Output of a DFT surrogate for materials that may not exist (not calculations).

compound, symmetry, method, Im ε_inter at ħω = 5 eV
Sr4Si3Ru4Au9, R3m, ML-DFT (r2SCAN), 5.8
Au3Co2, Fdd2, ML-DFT (r2SCAN), 5.8
LiNiIrSn, F-43m, ML-DFT (r2SCAN), 6.7
LaRhGa2, Cmcm, ML-DFT (r2SCAN), 8.2
Ti6Bi5Te, C2/m, ML-r²SCAN+rVV10, 10
PdNi9In2, P4/mmm, ML-DFT (r2SCAN), 6.8
YSc2Ge4, Immm, ML-DFT (r2SCAN), 10
SnRuS, P21/c, ML-DFT (r2SCAN), 10
La5Sb4P, P63/mmc, ML-r²SCAN+rVV10, 9
Hf5TaC6, C2/m, ML-DFT (r2SCAN), 10
Mg2Ni3Ge2, C2/m, ML-DFT (r2SCAN), 8.4
Cu2ZrAl, Pnma, ML-DFT (r2SCAN), 10
Y4AuOS2, P2/m, ML-DFT (r2SCAN), 4.6
TaAgZn2, P4/mmm, ML-DFT (r2SCAN), 8.5
Ca2Al3IrGe4, P3, ML-DFT (r2SCAN), 10
Y5PtGa2, I4/mcm, ML-DFT (r2SCAN), 7.7
CaCu5Ga2, P4/mmm, ML-DFT (r2SCAN), 5.5
Mg2OsCu3, R-3m, ML-DFT (r2SCAN), 5.8
SrNi4AsPt4W, R-3m, ML-DFT (r2SCAN), 6.7
NbSiP, P-62m, ML-DFT (r2SCAN), 18
HfTaW, Imma, ML-DFT (r2SCAN), 11
TaMn2Zn8Cu2Ir3, R3m, ML-DFT (r2SCAN), 9
Y6Bi2SbAsP2Se3, P3m1, ML-r²SCAN+rVV10, 9
ScIn7, Fm-3m, ML-DFT (r2SCAN), 2.7